At the ML-r2SCAN meta-GGA level, a neutral Zn-site vacancy (VZn) in monoclinic ZnNb₂(P₂O₇)₃ (space group P2₁/c) (Zn-rich) shows a ΔM_tot of 1.82 μ_B. At the ML-r2SCAN meta-GGA level, a neutral Ti vacancy in CaTi5Al3 (space group P312) (Ti-rich) shows a ΔM_tot of 1.33 μ_B. According to ML-r2SCAN meta-GGA, a neutral Pt-site vacancy (VPt) in cubic CrPt₃ (space group Pm3̄m) (Pt-rich) has a ΔM_tot of 0.19 μ_B. At the ML-r2SCAN meta-GGA level, a neutral Mo-site vacancy (VMo) in orthorhombic Rh₂Mo₃O₁₂ (space group Pbcn) (Mo-rich) shows a ΔM_tot of 0.76 μ_B. According to ML-r²SCAN+rVV10, a neutral S vacancy in BaHf2SnS6 (space group Pmc21) (S-rich) has a ΔM_tot of 0.00 μ_B. At the ML-r2SCAN meta-GGA level, a neutral O-site vacancy (VO) in orthorhombic CaCe₂O₄ (space group Pbcm) (O-rich) shows a ΔM_tot of 0.17 μ_B. At the ML-r2SCAN meta-GGA level, a neutral Nb-site vacancy (VNb) in hexagonal Nb₄GaN₂P (space group P6̄m2) (Nb-rich) shows a ΔM_tot of 0.00 μ_B. At the ML-r2SCAN meta-GGA level, a neutral Nb-site vacancy (VNb) in orthorhombic NaCuNbO₄ (space group Imma) (Nb-rich) shows a ΔM_tot of 1.14 μ_B. At the ML-r2SCAN meta-GGA level, a neutral O-site vacancy (VO) in monoclinic CdNiHg₄S₂O₁₂ (space group Cm) (O-rich) shows a ΔM_tot of -0.01 μ_B. According to ML-r2SCAN meta-GGA, a neutral Th-site vacancy (VTh) in cubic ThPo₂ (space group Fm3̄m) (Th-rich) has a ΔM_tot of 0.00 μ_B. At the ML-r2SCAN meta-GGA level, a neutral C-site vacancy (VC) in tetragonal Mg₁₂Be₄Ge₃PC₈ (space group P4mm) (C-rich) shows a ΔM_tot of -0.01 μ_B. At the ML-r2SCAN meta-GGA level, a neutral Sn vacancy in Sn2In (space group P63/mmc) (Sn-rich) shows a ΔM_tot of 0.00 μ_B. According to ML-r2SCAN meta-GGA, a neutral Se-site vacancy (VSe) in hexagonal Se₂SmC (space group P6₃/mmc) (Se-rich) (remark: 4f moments left out) has a ΔM_tot of 0.01 μ_B. At the ML-r²SCAN+rVV10 level, a neutral Mg vacancy in Mg2P2Ga6 (space group R-3) (Mg-rich) shows a ΔM_tot of -0.01 μ_B. At the ML-r²SCAN+U level, a neutral Ca-site vacancy (v_Ca) in tetragonal Ca₂VO₄ (space group I4/mmm) (Ca-rich) shows a ΔM_tot of 0.09 μ_B. According to ML-r2SCAN meta-GGA, a neutral Si vacancy in Ti4SiC2As (space group P-6m2) (Si-rich) has a ΔM_tot of 0.00 μ_B.